Q: What does ML-r2SCAN give for the (301) surface of GaSc4Si2 in P42/mnm?
A: The work function Φ is 3.56 eV.

Q: What does ML-r2SCAN give for LiP4N7 in Pmn21?
A: The B0 is 118 GPa.

Q: What does ML-r2SCAN give for Rh2Sr3Ge7 in Cmmm?
A: The plasma energy ħω_p is 4.01 eV.

Q: What does ML-HSE06 give for C12H18BBrN3Ta in P-1?
A: The estimated electronic band gap is 3.43 eV.

Task: estimate the ML-r2SCAN+rVV10 with HSE06 band edges result for substitutional I on the Te site (ITe) in chalcopyrite lithium aluminum telluride (in the growth that favours it most) (remark: further charges may be stable).
Answer: formation energy for EF in the middle of the band gap 1.02 eV

Task: estimate the ML-r2SCAN result for Ca3Lu2O6 in C2/m.
Answer: B0 119 GPa

Task: estimate the ML-r2SCAN result for BaS6 in Pbca.
Answer: conduction-band effective mass 1.30 m_0

Q: What does ML-r2SCAN+rVV10 give for AlScBa2S5 in Cmc21 (remark: without LO-TO splitting)?
A: The highest optical phonon frequency at Γ is 501 cm^-1.